melt-quenched amorphous PbGaGeS (atomic ratio Pb:Ga:Ge:S = 22:8:35:35) by ML-r2SCAN+rVV10 (remark: a learned potential made the glass) => density 5.25 g cm⁻³
YAgSi (space group P-6m2) by ML-DFT-r2SCAN => G 54 GPa
Si channel with a Sc0.8Al0.2O1.29N0.14 dielectric by ML-r2SCAN with hybrid band edges (remark: a learned potential made the glass; this method failed a lab check) => conduction band discontinuity (Sc0.8Al0.2O1.29N0.14 relative to Si) 1.53 eV
HfZrAs (space group Pnnm), (1 0 0) facet by an ML model of the study of adsorption in HSE06+D4 (starting from r2SCAN's structures) => E_ads(H) from HSE06+D4 -1.54 eV
Pm-3m SrTiO3(100) with a P3_121 Te(10-10) overlayer, coincidence cell 2 by ML-r2SCAN+rVV10 with HSE06 band edges => valence band discontinuity ΔE_v (positive if higher in Te) 2.23 eV
MgHf35 (space group P-6m2) by ML-DFT-r2SCAN => bulk modulus B_0 109 GPa
As2Cl4 (space group P-1) by ML-HSEsol (remark: without LO-TO splitting) => ω_max(Γ) 372 1/cm
GaAsSb (56.25% Sb)/In0.375Al0.25Ga0.375P0.75Sb0.25 heterojunction (substrate: ZnSe(110)) by ML-HSE06 with spin–orbit coupling (remark: this method failed a lab check) => conduction band discontinuity ΔE_c (positive if higher in In0.375Al0.25Ga0.375P0.75Sb0.25) 0.11 eV
K5AgI4 (space group I4/mmm) by ML-DFT-r2SCAN => G 6.2 GPa
a-SiO2/a-HfO2 (oxide layer: 50% Ce + 50% Ra) by ML-DFT-r2SCAN (remark: a learned potential made the glass; this method failed a lab check; the HfO2 is largely crystalline) => V_t shift -0.744 V
SrPd4As2 (space group P42/mnm) by ML-DFT-r2SCAN => formation energy -0.68 eV atom⁻¹
GaN channel with a Zr0.7Ga0.3O1.35N0.34 dielectric by ML-r2SCAN with hybrid band edges (remark: a learned potential made the glass; this method failed a lab check) => conduction band discontinuity (Zr0.7Ga0.3O1.35N0.34 relative to GaN) 1.01 eV
monolayer MoSSe (Se side down) on MoSi2(110) by ML-r2SCAN+rVV10 with HSE06 band edges (remark: this method failed a lab check) => φ_Bn 0.65 eV
BaMn2Sb2 (space group I4/mmm), (0 0 1) facet by ML-DFT-r2SCAN => valence band maximum below the vacuum level 1.64 eV
Fm-3m Pt(111) on Fd-3m MgIn2S4(100), fit 2 by ML-r2SCAN+rVV10 with HSE06 band edges (remark: this method failed a lab check) => φ_Bn 0.52 eV
Fm-3m LaS(100)/P6_3/mmc MoS2(0001) by ML-r2SCAN+rVV10 with HSE06 band edges (remark: this method failed a lab check) => φ_Bn 0.41 eV
CaPt2Ge2 (space group I4/mmm), neutral platinum-site vacancy, Pt-rich by ML-DFT-r2SCAN => formation energy 0.97 eV
CaY3Ge4PdPt3 (space group I-4m2) by ML-r2SCAN, quasi-harmonic to first order => mean linear thermal expansion coefficient at 300 K from r2SCAN 11.2 ×10⁻⁶ K⁻¹
CaRh2Au3 (space group P-3m1), (10-13) facet by ML-DFT-r2SCAN => vacuum work function 4.24 eV
Nb3W deposited on HfO2, with 4.5 O/nm² at the interface by ML-DFT-r2SCAN (remark: a learned potential made the glass; this method failed a lab check) => effective work function 4.03 eV
C30H40CoN6 (space group P-1), (0 1 -1) facet by ML-r2SCAN+rVV10 => valence band maximum below the vacuum level 4.10 eV
melt-quenched amorphous Si–Sr–O–N (33.8 at.% Si, 6.9 at.% Sr, 28.4 at.% O and 30.8 at.% N) by ML-r2SCAN+rVV10 (remark: a learned potential made the glass) => energy of formation -2.00 eV atom⁻¹
bilayer InSBr by ML-r2SCAN+rVV10 (remark: this method failed a lab check) => work of separation W_sep 0.204 J/m2
LaYO3 (space group Pnma), cobalt-for-lanthanum substitution, in the growth that favours it most by ML-r2SCAN with HSE06 band edges (remark: further charges may be stable) => formation energy for E_F in the middle of the band gap 0.98 eV
melt-quenched amorphous GeSeS (atomic ratio Ge:Se:S = 28:43:29) by ML-DFT-r2SCAN (remark: a learned potential made the glass) => low-frequency dielectric constant 6.70
amorphous Zn85B10Si5 oxide by ML-DFT-r2SCAN (remark: a learned potential made the glass) => low-frequency dielectric constant 11.1
IrGaAs (space group Pmn21), (210) surface by ML-DFT-r2SCAN => surface formation energy 1.20 J/m2
monolayer WSe2 channel with a Ge0.6Zn0.4O1.6 dielectric by ML-r2SCAN with hybrid band edges (remark: a learned potential made the glass; this method failed a lab check) => conduction band discontinuity (Ge0.6Zn0.4O1.6 relative to WSe2) -0.36 eV
CuZn(110)–4H-type SiC(10−10) interface by ML-r2SCAN+rVV10 with HSE06 band edges => φ_Bn 1.78 eV
amorphous Zr50La25Cu25 oxide by ML-r2SCAN with HSE06's shift (remark: a learned potential made the glass; this method failed a lab check) => predicted Tauc band gap 4.31 eV
InP (space group F-43m), carbon-for-phosphorus substitution by ML-DD-RSH-CAM (remark: further charges may be stable) => (+/0) donor level above the valence band 0.01 eV
Cu8ZnAl4 (space group Pmm2) by ML-DFT-r2SCAN => formation energy -0.16 eV atom⁻¹